Rough figures, taken from calculations and perturbed at random

β-Ga2O3, Zr on the Ga site next to the O vacancy by approximate HSE06 → thermodynamic charge transition level (+1/0) from the valence band 4.15 eV
zinc-blende AlAs, interstitial Cl in the -1 charge state by approximate r2SCAN (remark: r2SCAN's barrier changed by -0.40 eV from the smaller supercell to the larger, so it may not be converged in the cell's size) → rate-limiting migration barrier (in all three dimensions) 1.91 eV
molybdenite (MoS2) [P63/mmc], V_Mo defect paired with an empty Mo lattice site at nearest-neighbour distance by approximate HSE06 (remark: v_Mo–v_Mo(-3) may not be converged; v_Mo–v_Mo can rearrange into a lower defect; v_Mo(-3) may not be converged) → binding energy with the Fermi level at the conduction band's bottom 1.43 eV
bulk 2H-WS2, complex of substitutional O on the S site and the W monovacancy at nearest-neighbour separation by approximate HSE06 (remark: O_S–v_W(-3) may not be converged) → -2/-3 level, VBM-referenced 1.1 eV
α-Al2O3, vacancy left by a missing Al atom in the first coordination shell of Ge at a site normally held by Al by approximate HSE06 (remark: Ge_Al–v_Al(-4) may not be converged; Ge_Al–v_Al can rearrange into a lower defect) → -2/-4 level relative to the VBM 6.35 eV
diamond cubic Si [Fd-3m], F_i-H_i pair by approximate HSE06 → binding energy (positive if they attract) (between neutral defects) 1.87 eV
fluorite CaF2, substitutional Al on the Ca sublattice diffusing with a Ca vacancy, q = -1 by approximate r2SCAN → migration energy (in all three dimensions) 1.4 eV
zinc-blende GaP [F-43m], first-neighbour pair formed by Zn substituting for Ga and Cd substituting for Ga by approximate HSE06 → transition level above valence band (0/-1) 0.49 eV
rutile GeO2, vacancy-mediated La_Ge (V_Ge partner) with charge -5 by approximate HSE06 → migration barrier (along [0 0 1]) 3.08 eV
4H-SiC, Mg_Si-V_Si complex by approximate HSE06 (remark: Mg_Si–v_Si(-1) can rearrange into a lower defect; the host may rearrange around Mg_Si–v_Si(-1); Mg_Si–v_Si(-2) can rearrange into a lower defect; Mg_Si–v_Si can rearrange into a lower defect) → transition level above valence band (-1/-2) 1.34 eV
polar orthorhombic HfO2, Sr on the Hf sublattice adjacent to Si at a site normally held by Hf by approximate HSE06 (remark: the host may rearrange around Si_Hf–Sr_Hf(0)) → E_C − ε(0/-2) 4.57 eV
Sc2O3 [Ia-3], vacancy-assisted Sn on Sc sites (with V_Sc) in charge state -2, bixbyite by approximate r2SCAN → migration barrier (in all three dimensions) 2.48 eV
La2O3, +1 state of interstitially diffusing Li, hexagonal by approximate r2SCAN (remark: The lowest form's or the saddle's largest moves, in the smaller cell and then in HSE06, add up to over 0.8 Å, so HSE06's value is less sure) → migration barrier (within the (0 0 1) plane) 0.12 eV
rutile SnO2 [P42/mnm], In_Sn-In_Sn complex by approximate HSE06 → binding energy for all-neutral constituents 0.89 eV
hexagonal GaN, Be_Ga substitution next to scandium substituting for gallium by approximate HSE06 → complex binding energy with E_F at the conduction band's bottom 0.16 eV
B4 ZnO, complex of a S atom occupying an O site and a H atom at an interstitial site by approximate HSE06 → Fermi-level-dependent binding energy at the conduction band's bottom 0.27 eV